Approximate values from a learned model for materials that may not exist (not simulated directly)

Calculations on Rb3Ca2ZnP3O12 (space group P1) with ML-HSE06 yield an electronic permittivity of 2.5.